Surrogate-model predictions

With ML-DFT-HSE06, we obtain for a substitutional K impurity at the Hf site neighboring an interstitial K atom in hafnium dioxide in No. 29 an E_b (neutral pair from neutral constituents, energy cost of separating the pair) of 5.43 eV.
With ML-predicted DFT-HSE06, we obtain for the O vacancy neighboring an interstitial Li atom in B4 zinc(II) oxide (remark: shallow levels aren't counted) a charge-state transition level (3+/1+) referenced to the VBM of 1.14 eV.
Calculations on a substitutional Si impurity at the B site neighboring an interstitial Cl atom in cubic boron arsenide in No. 216 with surrogate DFT-HSE06 yield an E_b ((Si_B-Cl_i) (q = +1) from Si_B (q = +1) + Cl_i (q = 0), energy cost of separating the pair) of 0.17 eV.
With ML-predicted DFT-HSE06, we obtain for Mn diffusing interstitially in rhombohedral yttrium oxyfluoride in No. 166 (net charge 0) a migration barrier of 1.95 eV.
Calculations on Ag on a lattice site neighboring Al on a lattice site in diamond cubic silicon in No. 227 with surrogate DFT-HSE06 yield an E_b ((Ag_Si-Al_Si) (q = -1) from Ag_Si (q = 0) + Al_Si (q = -1), energy cost of separating the pair) of 0.75 eV.
Calculations on Cr diffusing interstitially in ordered zincblende In0.5Ga0.5As in No. 115 (triply positive) with ML-estimated DFT-r2SCAN yield a migration barrier of 1.07 eV.
With estimated DFT-HSE06, we obtain for a substitutional As impurity at the O site neighboring a substitutional Sn impurity at the Ti site in rutile (titania) an E_b ((As_O-Sn_Ti) (q = +3) from As_O (q = +3) + Sn_Ti (q = 0), energy cost of separating the pair) of 0.08 eV.
With estimated DFT-HSE06, we obtain for a substitutional F impurity at the O site neighboring a substitutional Sb impurity at the Ga site in beta-gallia in No. 12 an E_b (E_F = E_v + E_g/2, energy cost of separating the pair) of -1.06 eV.
Calculations on a substitutional B impurity at the Al site neighboring a substitutional Sc impurity at the La site in rhombohedral lanthanum aluminum oxide with estimated DFT-HSE06 yield an E_b ((B_Al-Sc_La) (q = +1) from B_Al (q = +1) + Sc_La (q = 0), energy cost of separating the pair) of 0.15 eV.
With estimated DFT-HSE06, we obtain for a substitutional As impurity at the N site neighboring the N vacancy in beta-silicon nitride in No. 176 an E_b ((As_N-V_N) (q = +1) from As_N (q = 0) + V_N (q = +1), energy cost of separating the pair) of 0.94 eV.
Calculations on As on In's site next to La on In's site in zinc-blende InP in F-43m with ML-estimated DFT-HSE06 yield an E_b ((As_In-La_In) (q = 0) from As_In (q = 0) + La_In (q = 0), energy cost of separating the pair) of 0.34 eV.
With ML-predicted DFT-HSE06, we obtain for N on O's site next to Si on La's site in hexagonal La2O3 in P-3m1 an E_b ((N_O-Si_La) (q = +4) from N_O (q = +3) + Si_La (q = +1), energy cost of separating the pair) of 1.08 eV.
With ML-DFT-HSE06, we obtain for a substitutional Sc impurity at the C site neighboring the Si vacancy in 4H-silicon carbide an E_b (neutral pair from neutral constituents, energy cost of separating the pair) of 5.03 eV.
With ML-estimated DFT-HSE06, we obtain for interstitial Be next to interstitial Li in wurtzite GaN in P63mc (remark: shallow levels aren't counted) a charge-state transition level (3+/1+) referenced to the VBM of 2.88 eV.
Calculations on Sn on Ge's site next to Zn on Ge's site in diamond-cubic Ge in Fd-3m with surrogate DFT-HSE06 yield an E_b (neutral pair from neutral constituents, energy cost of separating the pair) of 0.1 eV.
With estimated DFT-HSE06, we obtain for a substitutional Li impurity at the Al site neighboring a substitutional Re impurity at the Al site in θ-aluminium oxide in No. 12 an E_b ((Li_Al-Re_Al) (q = -1) from Li_Al (q = -2) + Re_Al (q = +1), energy cost of separating the pair) of 1.23 eV.